ML estimates (not first-principles results).

* GeAsTe2 (P-6m2): ML-DFT (r2SCAN) interband ε2 (1.25 eV) 48.6
* HfZr3Pb6 (C2/m): ML-DFT (r2SCAN) interband ε2 (1.25 eV) 31.8